Compound, Space group, System, Functional, Remark, Transition level above valence band (+1/0) [eV]
Sr2InNbO6, P21/c, W on Nb's site, ML-r2SCAN with HSE06 band edges, further charges may be stable, 4.1
indium tungsten oxide In2WO4, "C2, no. 5", vacancy on the W sublattice, ML-r2SCAN+rVV10 with HSE06 band edges, further charges may be stable, 0.2